These calculated values have been blurred a little, so none is exact.

In this work, the band offset shift (Si₀.₅Ge₀.₅ − Ge) for Sn substituting for Ge or Si at the interface between Si₀.₅Ge₀.₅ and the Ge(001) substrate (2D concentration of 0.78×10¹⁴ atoms per cm²) (remark: the alloy is an ordered stand-in) at the approximate r2SCAN level is about 0.0 eV.
With approximate HSE06, the band offset shift (Si₀.₅Ge₀.₅ − Ge) for interstitial O at the Si₀.₅Ge₀.₅/Ge(001) interface (2D concentration of 1.55×10¹⁴ atoms per cm²) (remark: the alloy is an ordered stand-in) is about 0.0 eV.
Note on the chlorine interstitial at the interface between Al₀.₂₅Ga₀.₇₅N and the GaN(0001) substrate (2D concentration of 2.85×10¹⁴ atoms per cm²) (remark: a nearly equal site gives another shift): change in the band discontinuities ΔE_v and ΔE_c (Al₀.₂₅Ga₀.₇₅N minus GaN) with approximate r2SCAN is 1.1 eV.
If you need the band offset shift (GaAs − Ge) for Si in place of Ge at the interface of GaAs on Ge(110) (0.73×10¹⁴ per cm²), approximate r2SCAN gives about -0.02 eV.
The entry for B in place of Al, Ga or In at the interface of In0.5Al0.5As on In0.5Ga0.5As(001) (1.44×10¹⁴ per cm²) records the approximate r2SCAN change in the band discontinuities ΔE_v and ΔE_c (In₀.₅Al₀.₅As minus In₀.₅Ga₀.₅As) as 0.01 eV.
Method: approximate r2SCAN; property: change in the band discontinuities ΔE_v and ΔE_c (Al₀.₂₅Ga₀.₇₅As minus GaAs); structure: P replacing As at the interface between Al₀.₂₅Ga₀.₇₅As and the GaAs(001) substrate (2D concentration of 1.56×10¹⁴ atoms per cm²); value: about 0.02 eV.
We consider Ga in place of Al or In at the interface of In0.5Al0.5As on InP(001) (1.43×10¹⁴ per cm²), for which the approximate r2SCAN change in the band discontinuities ΔE_v and ΔE_c (In₀.₅Al₀.₅As minus InP) is about 0.01 eV.
Evaluating the change in the band discontinuities ΔE_v and ΔE_c (In₀.₂₅Ga₀.₇₅N minus GaN) for P replacing N at the interface between In₀.₂₅Ga₀.₇₅N and the GaN(0001) substrate (2D concentration of 0.71×10¹⁴ atoms per cm²) with approximate r2SCAN gives about -0.04 eV.
Approximate r2SCAN change in the band discontinuities ΔE_v and ΔE_c (Al₀.₂₅Ga₀.₇₅N minus GaN) for the chlorine interstitial at the interface between Al₀.₂₅Ga₀.₇₅N and the GaN(0001) substrate (2D concentration of 2.85×10¹⁴ atoms per cm²) (remark: a nearly equal site gives another shift): about 1.11 eV.
Turning to B_Al, B_Ga or B_In at the In₀.₅Al₀.₅As/In₀.₅Ga₀.₅As(001) interface (2D concentration of 0.72×10¹⁴ atoms per cm²), the approximate r2SCAN change in the band discontinuities ΔE_v and ΔE_c (In₀.₅Al₀.₅As minus In₀.₅Ga₀.₅As) amounts to 0.0 eV.
The predicted change in the band discontinuities ΔE_v and ΔE_c (In₀.₅Al₀.₅P minus In₀.₅Ga₀.₅P) for B_Al, B_Ga or B_In at the In₀.₅Al₀.₅P/In₀.₅Ga₀.₅P(001) interface (2D concentration of 1.55×10¹⁴ atoms per cm²), using approximate r2SCAN, is -0.01 eV.
We consider Bi in place of As at the interface of Al0.25Ga0.75As on GaAs(001) (1.56×10¹⁴ per cm²), for which the approximate r2SCAN change in the band discontinuities ΔE_v and ΔE_c (Al₀.₂₅Ga₀.₇₅As minus GaAs) is 0.00 eV.
This section concerns Bi replacing P at the interface between In₀.₅Al₀.₅P and the In₀.₅Ga₀.₅P(001) substrate (2D concentration of 1.55×10¹⁴ atoms per cm²), whose change in the band discontinuities ΔE_v and ΔE_c (In₀.₅Al₀.₅P minus In₀.₅Ga₀.₅P) in approximate r2SCAN is about 0.0 eV.
If approximate r2SCAN is used for B substituting for Al or Ga at the Al₀.₂₅Ga₀.₇₅N/GaN(0001) interface (2D concentration of 0.71×10¹⁴ atoms per cm²), the resulting change in the band discontinuities ΔE_v and ΔE_c (Al₀.₂₅Ga₀.₇₅N minus GaN) is 0.02 eV.
For a system consisting of O replacing As at the interface between AlAs and the GaAs(001) substrate (2D concentration of 1.56×10¹⁴ atoms per cm²) (remark: a nearly equal site gives another shift), the approximate r2SCAN change in the band discontinuities ΔE_v and ΔE_c (AlAs minus GaAs) is 0.06 eV.
Modelling an interfacial Sn_Ge or Sn_Si defect in the Si₀.₇₅Ge₀.₂₅/Si(110) heterostructure (2D concentration of 1.19×10¹⁴ atoms per cm²) (remark: the alloy is an ordered stand-in) with approximate HSE06, one finds that the band offset shift (Si₀.₇₅Ge₀.₂₅ − Si) is about 0.0 eV.
Going by approximate r2SCAN, the change in the band discontinuities ΔE_v and ΔE_c (Al₀.₅Ga₀.₅As minus GaAs) for Bi replacing As at the interface between Al₀.₅Ga₀.₅As and the GaAs(001) substrate (2D concentration of 0.78×10¹⁴ atoms per cm²) should be 0.0 eV.
